Estimates for ideal, clean interfaces

{"compound": "Ta2C (0001) deposited on CoSi (100)", "method": "estimated r²SCAN+rVV10", "work per unit area to separate the interface into two free surfaces [J m-2]": 4.8}
{"compound": "Nb3B4 (001) deposited on WS2 (0001)", "method": "estimated r²SCAN+rVV10", "remark": "this method failed a lab check: work of separation", "work per unit area to separate the interface into two free surfaces [J m-2]": 1.41}